Estimates for ideal, clean interfaces

B2 TbZn(111)/quartz-type AlAsO₄(0001) interface | ML-estimated r2SCAN+rVV10 (remark: this method failed a lab check: work of separation) | work of separation W_sep 3.6 J/m2
Os(0001) on ZnAl₂O₄(001) | ML-estimated r2SCAN+rVV10 (remark: this method failed a lab check: a work of adhesion's change between two substrates) | work of separation W_sep 1.1 J/m2
P63mc CdSe(11-20) on Fm-3m Xe(110) | ML-estimated r2SCAN+rVV10 | work of separation W_sep 0.2 J/m2
Fm-3m ZrN(100) on Fm-3m YSb(100) | ML-estimated r2SCAN+rVV10 | work of separation W_sep 1.1 J/m2
C2/c Y2SiO5(11-1) on Fm-3m Rb2O(111) | ML-estimated r2SCAN+rVV10 | work of separation W_sep 1.3 J/m2
body-centered cubic Mo(110)/tetragonal NbTe₄(110) interface | ML-estimated r2SCAN+rVV10 | work of separation W_sep 2.3 J/m2
I4/mcm Mo2B(101) on P6/mmm SrPd5(10-10) | ML-estimated r2SCAN+rVV10 | work of separation W_sep 4.2 J/m2
Ir(001) on Mg-terminated KMgF₃(001) | ML-estimated r2SCAN+rVV10 (remark: this method failed a lab check: a work of adhesion's change between two substrates) | work of separation W_sep 0.6 J/m2